A fitted model's guesses (not calculations).

When As2 La5 O9 (space group P21, No. 4) is calculated with ML-HSE06, the formation energy from the elements is -2.9 eV/atom.

When a S-site vacancy in ordered Mg0.5Zn0.5S (space group I-42d, No. 122) is calculated with ML-DD-RSH-CAM (remark: further charges may be stable), the (0/-1) CTL above the VBM is 4.3 eV.